# Surrogate-model predictions for known or invented materials

[ML-r2SCAN+U and HSE06] MnH2CVO6 [C2/m]: static dielectric constant κ = 7.7